Output of a DFT surrogate for known or invented materials (not first-principles results):

Calculations on CuN in Cmcm with ML-HSE yield an estimated Eg of 0.08 eV.

With ML-r2SCAN+rVV10, we obtain for Ag(001) on Ti-ended CaTiO3(010) (orthorhombic perovskite structure) (remark: this method failed a lab check) an ideal work of separation (W_sep) of 0.88 J/m2.